Output of a DFT surrogate for real and hypothetical materials:

We ran ML-r2SCAN+rVV10 on PdV$_2$Se$_2$S$_4$ (C2/m) and found that its ε″ (interband, 1.5 eV) is 10. When Zr$_3$TiZnGa$_3$Pd$_2$ (P-6m2) is calculated with ML-r2SCAN, the ε″ (interband, 1.5 eV) is 28. When Sr2Ag6Ge5 (I4/mmm) is calculated with ML-r2SCAN, the ε″ (interband, 1.5 eV) is 14. When Ba$_2$LaSn$_2$ (P-3m1) is calculated with ML-r2SCAN+rVV10, the ε″ (interband, 1.5 eV) is 13.